# A fitted model's guesses for known or invented materials

ZrSnGe<sub>2</sub>Se<sub>6</sub> in P312, #149, V<sub>Se</sub>[0] defect by ML-r2SCAN+rVV10 -> vacancy-induced change in total magnetic moment 0.000 μB
BaMgTe4 in P4/nbm by ML-r2SCAN+rVV10 -> electron effective mass for density of states calculations 1.48 m_0
BaCa3Te4 in Pm-3m by ML-r2SCAN+rVV10 and r2SCAN -> hole-polaron mass m<sub>pol</sub> 0.68 m_0
Ag<sub>4</sub>Mo<sub>2</sub>Te in I-42d, #122 by ML-r2SCAN+rVV10 -> widest gap in the phonon density of states 19 cm^-1